Estimates for ideal, clean interfaces

With ML-r²SCAN+rVV10, we obtain for the P42/mnm MgF2(110)/R-3m UO2F2(0001) interface a work of separation of 0.29 J/m².

With ML-r²SCAN+rVV10, we obtain for the Im-3m Ta(110)/P6/mmm NbB2(11-20) interface a work of separation of 5.01 J/m².

Calculations on P63/mmc Tl(10-10) on Fd-3m YNi2(111) with ML-r²SCAN+rVV10 yield a work of separation of 2.3 J/m².

Calculations on the Fm-3m Fe3Al(111)/R-3m RbTmO2(0001) interface with ML-r²SCAN+rVV10 (remark: this method failed a lab check: work of separation) yield a work of separation of 0.35 J/m².

With ML-r²SCAN+rVV10, we obtain for P4132 Nb3Al2C(100) on I4/mmm Mn2Au(001) a work of separation of 3.7 J/m².

With ML-r²SCAN+rVV10, we obtain for the I41/amd LuVO4(110)/Pmn21 Cu2CdSiS4(110) interface a work of separation of 0.52 J/m².

With ML-r²SCAN+rVV10, we obtain for the P63/mmc Tc(10-10)/P6/mmm SrAg5(11-21) interface a work of separation of 2.6 J/m².

Calculations on the P4/nmm AgLaOS(001)/Fm-3m RbF(100) interface with ML-r²SCAN+rVV10 yield a work of separation of 0.78 J/m².

With ML-r²SCAN+rVV10, we obtain for the Fm-3m NbN(100)/Fm-3m GdSb(100) interface a work of separation of 1.78 J/m².

With ML-r²SCAN+rVV10, we obtain for the Pm-3m YbPd(110)/P6222 NbGe2(0001) interface a work of separation of 2.45 J/m².

With ML-r²SCAN+rVV10, we obtain for the I4/mmm WSi2(001)/Pm-3n Cr3Si(111) interface a work of separation of 4.99 J/m².

With ML-r²SCAN+rVV10, we obtain for I-4 Ni3P(110) on Fm-3m YH2(110) a work of separation of 2.15 J/m².